Surrogate-model predictions

- Ti2GaC(0001)/MgAl2O4(111) junction: surrogate r²SCAN+rVV10 (remark: this method failed a lab check: work of separation) work of separation (WoS) 2.67 J/m^2
- Bi2Ir2O7(100)/Gd3NbO7(010) junction: surrogate r²SCAN+rVV10 (remark: this method failed a lab check: work of separation) work of separation (WoS) 1.58 J/m^2
- YB6(110)/KZnF3(110) junction: surrogate r²SCAN+rVV10 (remark: this method failed a lab check: work of separation) work of separation (WoS) 1.46 J/m^2
- Ti2AlC(0001)/TiRu(100) junction: surrogate r²SCAN+rVV10 work of separation (WoS) 5.08 J/m^2
- Cmcm TaB(010) on P6/mmm CoSn(10-10): surrogate r²SCAN+rVV10 work of separation (WoS) 4.22 J/m^2
- ZrB2(10-11)/Tc(0001) junction: surrogate r²SCAN+rVV10 work of separation (WoS) 4.42 J/m^2
- P21/m ZrTe3(10-1) on Pm-3m YMg(100): surrogate r²SCAN+rVV10 work of separation (WoS) 3.09 J/m^2
- R32 Ni3S2(10-11) on Pnma Ir2Si(001): surrogate r²SCAN+rVV10 work of separation (WoS) 2.04 J/m^2
- LiPd(10-11)/Ti2O(0001) junction: surrogate r²SCAN+rVV10 work of separation (WoS) 3.61 J/m^2
- Pnma PtGe(011) on Fm-3m Au(100): surrogate r²SCAN+rVV10 work of separation (WoS) 2.14 J/m^2
- SiTe2(01-11)/CaBr2(100) junction: surrogate r²SCAN+rVV10 (remark: this method failed a lab check: work of separation) work of separation (WoS) 0.18 J/m^2
- Ce(001)/delafossite-structured PtCoO2(01−12) stack: surrogate r²SCAN+rVV10 (remark: this method has passed no lab check, and failed one on pairs that react) interfacial cleavage energy 3.92 J/m^2
- CuAu(101)/Ga2O3(100) (β-gallia type) stack: surrogate r²SCAN+rVV10 (remark: this method failed a lab check: a work of adhesion's change between two substrates) interfacial cleavage energy 0.81 J/m^2
- YNi2(100)/LiTl(100) junction: surrogate r²SCAN+rVV10 work of separation (WoS) 2.13 J/m^2
- CoAl(110)/tugarinovite-structured WO2(100) stack: surrogate r²SCAN+rVV10 (remark: this method has passed no lab check, and failed one on pairs that react) interfacial cleavage energy 2.18 J/m^2
- TiGa3(112)/TiB2(0001) junction: surrogate r²SCAN+rVV10 work of separation (WoS) 4.21 J/m^2